Calculated results with some random noise added

Within approximate HSE06, a complex of a Zn dopant on an Al site and a Ga dopant on an Al site (Zn_Al–Ga_Al) in α-alumina (space group R-3c) is found to have a complex binding energy for Ga_Al^0 + Zn_Al^- -> (Ga_Al-Zn_Al)^- (energy cost of separating the pair) of 0.21 eV.

A complex of a F dopant on an O site and a Ca dopant on a Hf site (F_O–Ca_Hf) in monoclinic hafnium oxide was studied in approximate HSE06 (remark: the host may rearrange around Ca_Hf–F_O(+1)), where its trap depth E_c − E_t (+/-) equals 4.49 eV.